Machine-learning estimates, not calculations

crystal; system; functional; binding energy for P_Si(-1) + Zn_Si(-2) → P_Si–Zn_Si(-3) [eV]
α-quartz SiO2; P on Si's site next to Zn on Si's site; ML-predicted HSE06; -0.52